Throughout this document, values are a machine-learned model's estimates of what the named functional would produce, not calculations or measurements. Some random noise has been added.

For reference, the ML-estimated r2SCAN interfacial work of separation (both surfaces relaxed, impurity retained by the one that binds it more strongly) for the RuAl(110)/Y-ended aluminium diboride-type YB2(11-21) interface after the addition of 5.6 atoms of S per square nanometre (remark: not checked against measurements) is 1.37 J/m2.
If ML-estimated r2SCAN+rVV10 is used for Li(110) on B-ended TiB2(0001) (aluminium diboride structure) with B at a coverage of 0.89 ML between them (remark: this method has passed no lab check, and failed one on pairs that react), the resulting relaxed work of adhesion is 3.68 J/m².
The ML-estimated HSE06 prediction for the pairwise binding energy of Ga occupying one Zn site next to an interstitial Ru atom in zinc-blende ZnS (remark: all defects neutral) is 0.8 eV.
The ML-estimated r2SCAN functional places the work of adhesion (energy per area to part the interface into relaxed surfaces, leaving the impurity where the energy is lower) for Bi(0001) in contact with HfO2(110) (polar orthorhombic hafnia structure) across an interface containing B at a coverage of 0.50 ML (remark: not checked against measurements) at about 0.45 J/m².
The neutral-pair binding energy (positive when the pair is more stable than its separate neutral parts) that ML-estimated HSE06 assigns to interstitial Fe and Au at a site normally held by Hf in adjacent positions in the Hf0.5Zr0.5O2 in hafnia's polar orthorhombic form, with Hf and Zr in alternate (001) planes lattice is 4.7 eV.
For the amorphous PrYO3/Ge(001) heterointerface hosting a single Na interstitial (remark: an idealized interface; a learned potential made the glass), ML-estimated r2SCAN gives the dopant segregation energy (best interface site relative to the semiconductor interior, negative if the interface is preferred) as -1.55 eV.
The ML-estimated HSE06 number for the binding energy (drop in energy from two distant neutral defects to one neutral pair) of the Cr-on-Si substitution immediately neighbouring an interstitial Ag atom in SiGe, ordered as zinc blende (the real alloy is random) is about 2.95 eV.
At the ML-estimated r2SCAN level, the relaxed work of separation for TiN(001)/Si-ended V3Si(111) (A15 structure) with a sheet density of 4.4e14 Cl atoms per cm² between film and substrate (remark: not checked against measurements) is 0.1 J/m2.
The ML-estimated HSE06 prediction for the defect-pair binding energy (all species neutral, positive for attraction) of a complex of the Ti interstitial and Pt occupying one Zr site at nearest-neighbour separation in HfZrO4 (Pc) is 7.14 eV.
Next is one As atom in place of a host Si atom where amorphous La2O3 meets Si(001) (remark: an idealized interface; a learned potential made the glass), where ML-estimated r2SCAN puts the segregation energy (final minus initial energy as the dopant leaves the semiconductor interior for the best interface site) at about -0.4 eV.
The short answer is that the ML-estimated HSE06 binding energy (cost of moving the two defects far apart, all species neutral) for Ge (Fd-3m) containing Pd on the Ge sublattice and an extra Co atom between lattice sites as nearest neighbours is about 1.55 eV.
What does ML-estimated HSE06 give for the neutral complex binding energy of a pair of adjacent defects in orthorhombic Si2N2O comprising Bi substituting for O and Co at an interstitial site? about 3.5 eV.
When a dopant-vacancy complex of composition Se2Mg2V in silicon (remark: all defects neutral) is treated with ML-estimated HSE06, the total vacancy-dopant binding energy is 8.70 eV.
Result for a complex of substitutional Ge on the Si site and Se at a site normally held by O at nearest-neighbour separation in ZrSiO4 (remark: all defects neutral), ML-estimated HSE06 level, pair binding energy: about 0.2 eV.
[ML-estimated HSE06] The pair stabilization energy (energy saved by combining two neutral defects into a neutral complex) for the 1NN complex of Ga at a site normally held by Zn with the Si_S substitutional defect in zinc-blende ZnS is 3.6 eV.
